La3Au2In (P4/mmm)
functional: ML-DFT-r2SCAN
reflectance at a wavelength of 550 nm: 60.9 %

Sc6Mn5Pt (Cmmm)
functional: ML-DFT-r2SCAN
binding energy per atom relative to free atoms (SOC included): 4.04 eV/atom

BaCd2Cl6 (C2/m)
functional: ML-r2SCAN + spin-orbit coupling
conduction-band spin-splitting constant α: 0.0000 eV Å

Ir3Sn7 (Im-3m)
functional: ML-DFT-r2SCAN
transverse elastic wave velocity vt: 2.51 km/s